Learned estimates of DFT results for materials that may not exist (not simulated directly)

ML-HSE06 run on Y₄VSe₃ (space group I4/mmm) finished: predicted E_gap = 0.00 eV
ML-DD-r2SCANH run on Mg₉BeGa₅N₁₁ (space group P1̄) finished: predicted E_gap = 2.50 eV
ML-GW (G0W0 from r2SCAN) run on Sr₂Co₂BiSn (space group F4̄3m) finished: predicted E_gap = 0.37 eV
ML-HSE06 run on Cs₂Na₂CeS₄ (space group C2/m) finished: predicted E_gap = 2.25 eV